Predictions of a model fitted to DFT for real and hypothetical materials (not first-principles results).

At the ML-r2SCAN+rVV10 level, Ag2Bi2Al2Se3Cl8 (P-62c) shows a phonon free energy F_ph(50 K) of 28.7 meV/atom.
According to ML-r²SCAN, Nb16FeNi3C4 (R3c) has a phonon free energy F_ph(50 K) of 45.0 meV/atom.
According to ML-r²SCAN, Ba2Y(BO3)2Br (P-1) has a phonon free energy F_ph(50 K) of 77.1 meV/atom.
According to ML-r²SCAN, BaMgMo2O8 (I-4m2) has a phonon free energy F_ph(50 K) of 65.9 meV/atom.
According to ML-r²SCAN, RhPd2 (Fm-3m) has a phonon free energy F_ph(50 K) of 26.7 meV/atom.
At the ML-r2SCAN+U level, Al2(PO4)3 (P4_2nm) shows a phonon free energy F_ph(50 K) of 93.8 meV/atom.
At the ML-r²SCAN level, SrAu5 (P6/mmm) shows a phonon free energy F_ph(50 K) of 13.3 meV/atom.
At the ML-r2SCAN+U level, Ni2TiS4 (Pnma) shows a phonon free energy F_ph(50 K) of 43.7 meV/atom.
According to ML-r²SCAN, Cs6SiS4 (P6_3mc) has a phonon free energy F_ph(50 K) of 18.7 meV/atom.
According to ML-r²SCAN, NaCaIrH6 (F-43m) has a phonon free energy F_ph(50 K) of 152.2 meV/atom.
At the ML-r2SCAN+rVV10 level, Ca2MnTe3 (Cc) shows a phonon free energy F_ph(50 K) of 20.9 meV/atom.
At the ML-r2SCAN+rVV10 level, MoY2O6 (C2/c) shows a phonon free energy F_ph(50 K) of 67.5 meV/atom.